Surrogate-model predictions

| compound | case | method | association energy for N_i (q = +2) + N_i (q = +2) -> (N_i–N_i) (q = +4) (energy cost of separating the pair) [eV] |
|---|---|---|---|
| monoclinic hafnium(IV) oxide | (N_i–N_i) defect complex | ML-estimated DFT-HSE06 | -0.1 |